A fitted model's guesses for materials that may not exist (not simulated directly)

We ran ML-r2SCAN and r2SCAN+rVV10 on Tl3Ga2BiTe3Se3 [Pmn21] and found that its ε_inf is 11.
When rhombohedral Ca₂YbMg₂As₂O₂ [R-3m, rhombohedral] is calculated with ML-r2SCAN, the electronic contribution to the dielectric constant from r2SCAN is 8.0.
We ran ML-HSE06, on the structure from r2SCAN+rVV10 on monoclinic NaCdSbS₃ [C2/c, monoclinic] and found that its electronic contribution to the relative permittivity at the HSE06 level is 6.0.
We ran ML-r2SCAN on orthorhombic LiZnBAsP [Pmm2, orthorhombic] and found that its electronic contribution to the dielectric constant from r2SCAN is 10.
When orthorhombic ordered K₃.₅Rb₁₀.₅InW₄O₂₁ [Ccc2, orthorhombic] is calculated with ML-HSE06, the ε_inf is 2.5.
We ran ML-r2SCAN0 on monoclinic La₄Al₂O₉ [P2₁/c, monoclinic] and found that its ε_inf is 3.3.
We ran ML-r2SCAN on trigonal ScGeBO₅ [P3₁, trigonal] and found that its ε_inf is 3.6.
We ran ML-r2SCAN on Cs5Mo4AsO16 [P1] and found that its electronic contribution to the dielectric constant from r2SCAN is 2.9.
When rhombohedral Ca₂Ge₃O₈ [R-3c, rhombohedral] is calculated with ML-r2SCAN, the electronic contribution to the dielectric constant from r2SCAN is 3.4.
We ran ML-HSE06 on monoclinic Ca₂TaCrNi₃I₆O₂₄ [C2/m, monoclinic] and found that its ε_inf is 3.9.
We ran ML-r2SCAN on ZnTi2MoO8 [P2/c] and found that its ε_inf is 6.0.
When tetragonal ordered Sr₀.₅Ca₀.₅S [P4/nmm, tetragonal] is calculated with ML-r2SCAN, the electronic contribution to the dielectric constant from r2SCAN is 4.4.
When orthorhombic ordered Sn₀.₅Ge₀.₅OF₂ [Pmma, orthorhombic] is calculated with ML-r2SCAN, the ε_inf is 2.7.
When monoclinic MnC₆N₂H₄Cl₂ [P2₁, monoclinic] is calculated with ML-r2SCAN+rVV10 and HSE06, the ε_inf is 3.0.
We ran ML-r2SCAN+U and HSE06 on monoclinic Y₆Sc₃VCo₃IrO₂₂ [P2₁/c, monoclinic] and found that its ε_inf is 5.3.
When orthorhombic CsSrCl₃ [Pnma, orthorhombic] is calculated with ML-r2SCAN and r2SCAN+rVV10, the ε_inf is 2.5.